Estimated by a model fitted to DFT

ML-estimated DFT-HSE06 run on tetragonal SrTiO₃ in #140, Be–Cu defect pair (Beᵢ–Cu(Sr)) finished: E_bind (Cu(Sr)′ + Beᵢ•• -> (Cu(Sr)–Beᵢ)•, energy released on pairing) = 0.79 eV
ML-DFT-HSE06 run on monoclinic ZrO₂, Mo–Cl defect pair (MoZr–ClO) finished: E_bind (Fermi level in the middle of the gap, energy released on pairing) = -0.14 eV
surrogate DFT-HSE06 run on diamond cubic Si, Pd–N defect pair (PdSi–NSi) finished: E_bind (Fermi level in the middle of the gap, energy released on pairing) = 1.55 eV
surrogate DFT-HSE06 run on rutile SnO₂, N–Mo defect pair (NO–MoSn) (remark: shallow levels aren't counted) finished: charge-state transition level (+1/+2) under the CBM = 1.9 eV
ML-predicted DFT-HSE06 run on α-quartz SiO2 in P3221, interstitial F next to interstitial Li finished: E_bind (Fᵢ× + Liᵢ• -> (Fᵢ–Liᵢ)•, energy released on pairing) = 0.21 eV
surrogate DFT-HSE06 run on sphalerite-type CdTe, Ti–P defect pair (TiCd–PTe) (remark: shallow levels aren't counted) finished: charge-state transition level (−1/0) referenced to the VBM = 1.17 eV
ML-estimated DFT-HSE06 run on SiC in #186, Si-vacancy-assisted migration of Si-site Sn, 4H, doubly positive finished: migration barrier = 6.86 eV
estimated DFT-HSE06 run on α-Al₂O₃ in #167, Cl–Zn defect pair (Clᵢ–Zn(Al)) (remark: shallow levels aren't counted) finished: charge-state transition level (+2/+3) referenced to the VBM = 0.03 eV
ML-predicted DFT-HSE06 run on C-type Y₂O₃, Hf–As defect pair (HfY–AsO) finished: E_bind (As(O)• + Hf(Y)• -> (As(O)–Hf(Y))••, energy released on pairing) = 0.29 eV
estimated DFT-HSE06 run on monoclinic HfO₂ in #14, vacancy–Be defect pair (VHf–BeHf) (remark: shallow levels aren't counted) finished: charge-state transition level (−2/−1) referenced to the VBM = 1.72 eV
surrogate DFT-HSE06 run on hexagonal La₂O₃, W–P defect pair (WLa–PO) finished: E_bind (neutral defects, energy released on pairing) = 3.02 eV
ML-DFT-HSE06 run on CuAu-I ordered In₀.₅Ga₀.₅As, Sn–Fe defect pair (SnGa–FeIn), chemically ordered alloy finished: E_bind (neutral defects, energy released on pairing) = 0.54 eV
ML-DFT-HSE06 run on periclase (MgO), Zr–S defect pair (ZrMg–SO) finished: E_bind (Fermi level at the conduction band minimum, energy released on pairing) = 0.42 eV
surrogate DFT-HSE06 run on h-BN in P63/mmc, As on B's site next to interstitial Cu (remark: shallow levels aren't counted) finished: charge-state transition level (+2/+3) referenced to the VBM = 1.12 eV
estimated DFT-HSE06 run on monoclinic Ga₂O₃, Zr–Lu defect pair (ZrGa–LuGa) finished: E_bind (Lu(Ga)× + Zr(Ga)• -> (Lu(Ga)–Zr(Ga))•, energy released on pairing) = 0.06 eV
ML-DFT-r2SCAN run on TiO₂ in #141, O-vacancy-assisted migration of O-site Si, anatase, net charge 0 finished: migration barrier = 2.2 eV
ML-estimated DFT-HSE06 run on wurtzite BeO in P63mc, Se on O's site next to interstitial O finished: E_bind (Se(O)• + Oᵢ× -> (Se(O)–Oᵢ)•, energy released on pairing) = 1.55 eV
ML-estimated DFT-HSE06 run on zinc-blende GaAs in F-43m, Ge on Ga's site next to interstitial F finished: E_bind (Fermi level at the valence band maximum, energy released on pairing) = -0.05 eV
ML-DFT-HSE06 run on wurtzite GaN in #186, Fe–Mg defect pair (Feᵢ–Mg(Ga)) finished: E_bind (Mg(Ga)′ + Feᵢ••• -> (Mg(Ga)–Feᵢ)••, energy released on pairing) = 2 eV
ML-estimated DFT-HSE06 run on CaF₂ in #225, Cr–Cd defect pair (Crᵢ–Cd(Ca)) finished: E_bind (Cd(Ca)× + Crᵢ•• -> (Cd(Ca)–Crᵢ)••, energy released on pairing) = 0.48 eV
ML-estimated DFT-r2SCAN run on ZnTe in #216, Al hopping between interstitial positions, zinc-blende, singly positive finished: migration barrier = 1.01 eV
surrogate DFT-HSE06 run on zincblende InP, Mn–Be defect pair (MnIn–BeIn) finished: E_bind (Be(In)′ + Mn(In)′ -> (Be(In)–Mn(In))′′, energy released on pairing) = -0.29 eV
ML-predicted DFT-HSE06 run on InGaZnO₄ in #10, vacancy–Sc defect pair (VZn–ScIn), chemically ordered alloy (remark: shallow levels aren't counted) finished: charge-state transition level (+1/+2) referenced to the VBM = 0.03 eV
surrogate DFT-r2SCAN run on GaP in F-43m, S migration by the interstitial mechanism, zinc-blende, charge 0 finished: migration barrier = 1.08 eV